ML estimates for known or invented materials (not calculations).

Calculations on monoclinic C₇H₁₄BiClO₂S₂ (P2₁, No. 4) with ML-r2SCAN shifted to the HSE06 gap with spin–orbit coupling yield an ideal solar cell efficiency for a 0.5 μm thick absorber with direct absorption only of 0.4 %.

Calculations on Ag9Ta16O48 (Fmmm) with ML-r2SCAN+U yield a density of 8.65 g cm⁻³.

Calculations on orthorhombic AlZnTePSe₄ (I222, No. 23) with ML-r2SCAN+rVV10 yield a Debye characteristic temperature from the first moment of the phonon spectrum of 344 K.

Calculations on tetragonal Ag₃AlS₄ (I4̄2m, No. 121) with ML-DFT (r2SCAN) yield a net spin moment of 0.013 μB per atom.

With ML-DFT (r2SCAN), we obtain for triclinic RaZnS₃O₄ (P1̄, No. 2) a bandgap (r2SCAN, SOC not included) of 3.89 eV.

With ML-DFT (r2SCAN), we obtain for orthorhombic LaCu₂Al (Cmcm, No. 63) a L* (CIELAB colour) of 80.5.

Calculations on ZrSc2Cu3Si2Ge4 (P21/m) with ML-DFT (r2SCAN) yield a N(E_F) of 0.216 per eV per atom.

Calculations on trigonal Ir₃Cu₂Zn (P3̄m1, No. 164) with ML-DFT (r2SCAN) yield a DOS at E_F with SOC of 0.80 per eV per atom.

With ML-DFT (r2SCAN), we obtain for hexagonal Ba₃ZnGe₄N₈ (P6₃mc, No. 186) (absolute temperature 300 K) a four-phonon percentage of the total scattering rate of heat-carrying phonons of 8.9.

With ML-DFT (r2SCAN), we obtain for tetragonal La₂MgRu₂ (P4/mbm, No. 127) a density of 7.19 g cm⁻³.

With ML-DFT (r2SCAN), we obtain for orthorhombic La₂Hg₂Pt₄Cl₆O (Pmn2₁, No. 31) a Poisson ratio of 0.373.

With ML-DFT (r2SCAN), we obtain for Au6SiBi2 (Fm-3m) a volume-normalised absorption cross-section of a small spherical particle in water over 700–1350 nm of 3.55 μm²/μm³.

Calculations on tetragonal Fr₂AmBr₄ (I4/mmm, No. 139) with ML-hybrid DFT (HSE06) yield a predicted direct band gap with SOC of 1.54 eV.

With ML-DFT (r2SCAN), we obtain for orthorhombic Sc₁₇N₄Cl₂₀F₃ (Cmcm, No. 63) a reflectance R(λ_dip) of 17.2 %.

With ML-r2SCAN+rVV10, we obtain for triclinic NbSe₃I (P1̄, No. 2) a Young's modulus of 30.3 GPa.

With ML-DFT (r2SCAN), we obtain for monoclinic Ti₅Ce₅Mo₂ (C2/m, No. 12) a density of 6.89 g cm⁻³.